According to ML-r2SCAN and HSE06, KHPO3F [P21] has a high-frequency dielectric constant of 2.1.
At the ML-r2SCAN meta-GGA level, the (40$\bar{1}$) surface of Ga$_2$Hf$_7$O$_6$ [C2/m] shows an E$_{vac}$ − E$_F$ of 3.6 eV.
According to ML-r2SCAN meta-GGA, SiGe(100) with a Hf$_5$Si$_3$ overlayer has an interfacial energy per unit area (γ$_{int}$) of 0.9 J m-2.
According to an ML model of the study of a defect (r2SCAN, against HSE06's band edges, with one trapped carrier's self-interaction removed), the point defect Zn$_{Al}$ in ordered AlSb$_{0.125}$As$_{0.875}$ [F$\bar{4}$3m] (remark: further charges may be stable) has an E$_{form}$ (mid-gap Fermi level, growth conditions favoring the defect) of 0.4 eV.
At the ML-r2SCAN+rVV10 level, the (010) surface of NaBaNb$_2$O$_6$ [Cmmm] shows a surface energy of 1.3 J m-2.
At the ML-r2SCAN+rVV10 level, EuAl$_2$Te$_4$ [P4/nbm] shows an E$_{form}$ of -1.0 eV atom⁻¹.
At the ML-r2SCAN+rVV10 level, BaO$_2$(001) with a Co$_2$FeAl(100) overlayer (remark: this method failed a lab check) shows a W$_{sep}$ of 3.7 J m-2.
At the ML-HSE06 hybrid DFT level, the point defect Co$_{Zn}$ in Mg$_2$ZnSe$_2$S [Cmc2$_1$] (remark: further charges may be stable) shows an ε(1+/0) − E$_v$ of 0.1 eV.